monoclinic Rb6Cl5 [C2/m] / ML-r2SCAN+rVV10 / volume: 39 Å3/atom
Mn3Pd4Ga4 [Immm] / ML-r²SCAN / bulk/shear modulus ratio: 3.5